| Compound | Space group | Functional | Result |
|---|---|---|---|
| rhombohedral BaAg9Hg2 | #166 | ML-r2SCAN meta-GGA | LSPR quality factor −ε′/ε″ (λ = 633 nm) 1.86 |
| trigonal CaZnAg2Ga2 | #164 | ML-r2SCAN meta-GGA | elastic constant C44 19.6 GPa |